Rough figures, taken from calculations and perturbed at random.

For a film of Rb2PtS2(001) (Immm) on Ca2Ge(001) (Pnma), the CBO (film − the substrate) at the approximate r²SCAN+rVV10 with HSE06 band edges level of theory is -0.16 eV.
Checked the approximate r2SCAN E_seg (relative to bulk Si0.25Ge0.75) for H as an interstitial at the interface of Ge on Si0.25Ge0.75(001) (1.59×10¹⁴ per cm²) (remark: the alloy is an ordered stand-in) and got about 0.10 eV.
Within the approximate r²SCAN+rVV10 with HSE06 band edges approximation, the n-type Schottky barrier for 1L SnS2/Sc(10-10) (remark: the sheet didn't stay whole; this method failed a lab check: a barrier's change between two contacts, against spectra) takes the value about -0.08 eV.
The entry for Li on the Ga site neighboring Be on the Ga site (Li_Ga–Be_Ga) in Ga1 N1 records the approximate r2SCAN charge-state transition level (3-/2-) referenced to the VBM as about 1.7 eV.
The approximate HSE06 + spin-orbit coupling value of the CBO (second layer − the first layer) for the InxGa1−xP (x = 0.6875)–GaAs1−xPx (x = 0.1875) heterointerface, coherently strained to (001)-oriented GaAs is about 0.42 eV.
The approximate r²SCAN+rVV10 result for the ideal work of separation (unrelaxed) of monolayer MoTe2 on Ti(10-11) is 1.44 J m-2.
For the binding energy (positive = bound) for (N_O–Ta_Zr) (q = +3) from N_O (q = +2) + Ta_Zr (q = +1) for Ta on the Zr site neighboring N on the O site (Ta_Zr–N_O) in monoclinic ZrO2, the approximate r2SCAN value is about -0.37 eV.
In the case of tin replacing silicon at site 1 (surrounded by 3 Ti and 3 Si) in atomic plane 1 of sample 11 of an amorphous Ti0.50Si0.50 contact on silicon, the change in electron Schottky barrier height from approximate r²SCAN (VASP, unrelaxed, spin orbit: False) is -0.15 eV.
For a system consisting of Sc on the Mg site neighboring Al on the Mg site (Sc_Mg–Al_Mg) in Mg1 O1, the approximate HSE06 binding energy (positive = bound) for neutral pair from neutral constituents is about 0.07 eV.
For the metastable charge-state transition level (5-/4-) referenced to the VBM of Ge on the Y site neighboring Al on the Y site (Ge_Y–Al_Y) in cubic Y2O3 (Ia-3) (remark: some electrons of Al_Y–Ge_Y(-5) may be the host's own; Al_Y–Ge_Y(-5) may not be converged), approximate HSE06 yields about 5.3 eV.
Checked the approximate r2SCAN ΔE_seg (bulk Si → interface) for B_Si at the GaP/Si(001) heterointerface (0.84×10¹⁴ per cm²) and got -0.3 eV.
We consider phosphorus replacing silicon at site 2 (surrounded by 1 Co and 4 Si) in atomic plane 2 of sample 1 of an amorphous Co0.50Si0.50 contact on silicon, for which the approximate r²SCAN (VASP, relaxed, k points: 4) segregation energy with respect to a bulk site is about -0.72 eV.
Applied to Ti on the Ga site neighboring Ge on the Ga site (Ti_Ga–Ge_Ga) in beta-Ga2O3, approximate HSE06 gives the charge-state transition level (+/2+) under the CBM as 0.71 eV.
Approximate HSE06 | interstitial C neighboring substitutional P (C_i–P_C) in C (Fd-3m) (remark: P_C–C_i(0) is lower with its parts further apart) | binding energy (positive = bound) for neutral pair from neutral constituents | about 3.74 eV
If approximate PBE0 is used for the H interstitial neighboring F on the O site (H_i–F_O) in rutile GeO2 (P42/mnm), the resulting binding energy (positive = bound) for (F_O–H_i) (q = +2) from F_O (q = +1) + H_i (q = +1) is about -0.26 eV.
